Estimated by a model fitted to DFT

| Crystal | Space group | System | Functional | Migration barrier [eV] |
|---|---|---|---|---|
| SrTiO3 | I4/mcm | As migration by the interstitial mechanism, tetragonal, charge -1 | surrogate r2SCAN | 1.13 |
| GaSb | F-43m | B migration by the interstitial mechanism, zinc-blende, charge -1 | ML-predicted r2SCAN | 0.71 |